Learned estimates of DFT results:

We ran ML-DD-RSH-CAM on Al on Zr's site in Mg2ZrO4 in C2/m (remark: further charges may be stable) and found that its transition level above valence band (0/-1) is 2.66 eV.
When a hydrogen interstitial defect (H$_{\mathrm{i}}$) in MoCaO$_4$ in I4$_1$/a is calculated with ML-DD-RSH-CAM (remark: further charges may be stable), the transition level above valence band (0/-1) is 5.72 eV.